# Approximate values from a learned model for materials that may not exist

IrCa2Si2 [C2/m, monoclinic] by ML-DFT (r2SCAN) -> shear modulus 50 GPa
Ti6In7 [R-3m] by ML-DFT (r2SCAN) -> shear modulus 54 GPa
BiHgCaNaKP [Pmc2_1, orthorhombic], (011)-oriented surface by ML-r2SCAN+rVV10 -> work function 2.8 eV
BiY/HfSiO4 interface, interfacial oxygen 7 nm⁻² by ML-DFT (r2SCAN) (remark: a learned potential made the glass; this method failed a lab check) -> effective work function 4.1 eV